Estimates for ideal, clean interfaces

Within surrogate r2SCAN+rVV10, TiAl₃(001) (I4/mmm) covered by Ru(101̄1) (P6₃/mmc) is found to have a W_sep of 5.13 J m-2.
Within surrogate r2SCAN+rVV10, Pd(111) (Fm3̄m) covered by Pt₂B(0001) (P6₃/mmc) is found to have a W_sep of 3.64 J m-2.